Rough figures, taken from calculations and perturbed at random.

Here the partition energy (inside Ge less inside Si0.25Ge0.75) for substitutional Sb on Ge or Si sites at the Ge/Si0.25Ge0.75(001) interface (incorporated dose: 1.59x10^14 at/cm2) (remark: the alloy is an ordered stand-in) is given by approximate DFT (r2SCAN) as about -0.1 eV.
Next is F on O's site next to a vacancy of O in rhombohedral LaAlO3 (R-3c), where approximate hybrid DFT (HSE06) puts the binding energy (positive if they attract) (between neutral defects) at about -0.11 eV.
As for vacancy-mediated magnesium diffusion on the indium sublattice in indium phosphide (4- charge state) (remark: The guest and the vacancy have formal charges of one sign, so they may repel, and be kept together only by the definition; In r2SCAN a form with the empty site further from the guest, or the host further rearranged, lies up to 0.2 eV below the lowest compact form), the migration barrier (in all three dimensions) with approximate hybrid DFT (HSE06) comes out at 1.81 eV.
The approximate DFT (r2SCAN) functional places the segregation energy (from the interior of In0.5Ga0.5P) for Si substituting for Ga or In at the In0.5Ga0.5P/GaAs(001) interface (incorporated dose: 0.78x10^14 at/cm2) at 0.00 eV.
Property: segregation energy (from the interior of Si0.5Ge0.5); system: Te in place of Ge or Si at the interface of Si0.5Ge0.5 on Si(110) (0.6×10¹⁴ per cm²) (remark: the alloy is an ordered stand-in); approximate DFT (r2SCAN) value: 0.10 eV.
For reference, the approximate r2SCAN+rVV10 work of separation for the trigonal Sb2Te (0001)/chalcopyrite AgAlTe2 (101) interface (remark: this method failed a lab check: work of separation) is about 0.07 J/m².
Approximate DFT (r2SCAN) puts the segregation energy (from the interior of GaN) for Sc substituting for Al or Ga at the Al0.25Ga0.75N/GaN(0001) interface (incorporated dose: 2.85x10^14 at/cm2) at 0.0 eV.
In this work, the valence offset (film less substrate) for a film of chalcopyrite AgInTe2 (110) on cubic ZnS (110) at the approximate r2SCAN+rVV10 with HSE06 band edges level is about 0.84 eV.
